Properties predicted by machine learning for known or invented materials:

crystal; symmetry; case; theory; remark; result
amorphous Sb51Te44S5; -; -; ML-r2SCAN+rVV10; a learned potential made the glass; density 5.82 g/cm³
Ba4GeBi; C2/c; -; ML-DFT-r2SCAN; -; estimated band gap 0.00 eV
cubic potassium (110)/tetragonal barium trisulfide (100); -; -; ML-r2SCAN+rVV10 with HSE06 band edges; this method failed a lab check; electron barrier 0.57 eV
amorphous As60Ga9Te31; -; -; ML-r2SCAN+D3; a learned potential made the glass; formation energy 0.04 eV/atom
orthorhombic calcium titanate (010) on a cubic germanium (100) substrate, fit 3; -; -; ML-r2SCAN+rVV10 with HSE06 band edges; -; valence offset (film less substrate) -3.49 eV
amorphous Si65La28Zn7 oxide; -; -; ML-r2SCAN+rVV10; a learned potential made the glass; density 3.81 g/cm³
InAlP (31.25% In)/indium antimonide heterostructure on a (001) InAs substrate; -; -; ML-HSE06 with spin–orbit coupling; this method failed a lab check; hole barrier from the first layer into the second -1.22 eV
amorphous Si54Al37Ti9 oxynitride with 37% N; -; -; an ML model of a learned potential; -; density 2.83 g/cm³
Ca4CoIn intermetallic; F-43m; -; ML-DFT-r2SCAN; -; bulk modulus 29.8 GPa
cubic platinum (100)/cubic boron nitride (111)B, fit 3; -; -; ML-r2SCAN+rVV10 with HSE06 band edges; this method failed a lab check; electron barrier 4.09 eV
bilayer MgTl2Se4; -; -; ML-r2SCAN+rVV10; this method failed a lab check; work of separation 0.275 J/m²
Ti4Ta4W3; C2/m; (001) surface; an ML model of the study of adsorption in HSE06 (starting from r2SCAN's structures); -; adsorption energy of CO by HSE06 -3.47 eV
BeGaPS(110); I2_12_12_1; -; ML-DFT-r2SCAN; -; surface energy 0.80 J/m²
lithium tin sulfide Li2Sn3S3; R-3; (10-11) surface; ML-r2SCAN+rVV10; -; ionization potential 4.57 eV
ZrMo2Mn9 intermetallic; Cm; -; ML-r2SCAN-L; -; estimated band gap 0.00 eV
amorphous 81.5SnO2-8.7In2O3-5.4WO3-4.3HfO2 (mol%); -; -; ML-r2SCAN+rVV10; a learned potential made the glass; density 6.77 g/cm³
YOs2Sc2 intermetallic; I4/mmm; (001) surface; ML-DFT-r2SCAN; -; work function 2.96 eV
hexagonal osmium (0001)/tetragonal CdZnTe2 (001) [zincblende (100)], fit 4; -; -; ML-r2SCAN+rVV10 with HSE06 band edges; this method failed a lab check; electron barrier 0.88 eV
TbFe3Te3; R-3; neutral Te vacancy, Te-rich; ML-r2SCAN+rVV10; -; formation energy 3.02 eV
vanadium germanide VGe2; Pnma; neutral v_V center, μ_V at the V-rich limit; ML-DFT-r2SCAN; -; formation energy 2.09 eV
BaSr2MgSi2O8; P-3m1; -; ML-DFT-r2SCAN; -; static dielectric constant 14.8
Eu2CuB8O16; P21/c; -; ML-DFT-r2SCAN; -; formation energy -2.65 eV per atom
BaZn(BO3)F(21-30); P-6; -; ML-r2SCAN+rVV10; -; ionization potential 5.41 eV
SeO3; Pnna; temp. 300 K; ML-DFT-r2SCAN; -; isotopically pure lattice thermal conductivity 4.9 W/(m K)
VCuAu2 intermetallic; P4/mmm; -; ML-DFT-r2SCAN; -; resistivity at 300 K 17.5 μΩ cm
amorphous 55MgO-45SiO2 (mol%); -; -; ML-DFT-r2SCAN; a learned potential made the glass; static dielectric constant 7.38
SnGe3O8; Immm; Nb_Sn center; an ML model of the study of a defect (r2SCAN, against HSE06's band edges, with one trapped carrier's self-interaction removed); further charges may be stable; defect's formation energy in mid-gap, under the growth that favours it -0.57 eV
Bi; R-3m; dilute Se impurity; ML-r2SCAN+rVV10; -; heat of solution from its element -0.08 eV
La5Ge3F; I4/mcm; -; ML-DFT-HSE06; -; estimated band gap 0.00 eV
U2Os17Al3 intermetallic; R-3m; -; ML-DFT-r2SCAN; -; bulk modulus 293 GPa
Ta4NiRuC; Imm2; -; ML-DFT-r2SCAN; -; shear modulus 111 GPa
bismuth tin fluoride BiSnF5; Cc; -; ML-r2SCAN+rVV10; -; formation energy -2.51 eV per atom